Surrogate-model predictions

1. CaTiO₃(001)–Sr(111) interface: estimated r2SCAN+rVV10 (remark: this method failed a lab check: a work of adhesion's change between two substrates) work of separation W_sep 1.04 J m-2